# Learned estimates of DFT results for possibly hypothetical materials (not calculations)

Within ML-r2SCAN+rVV10, Fm-3m SrO(100) on Fm-3m Au(100) (remark: this method failed a lab check) is found to have a work of separation of 0.9 J/m2.
Fm-3m Pt(110) on P6/mmm SrPd5(10-10) was studied in ML-r2SCAN+rVV10 (remark: this method failed a lab check), where its work of separation equals 3.9 J/m2.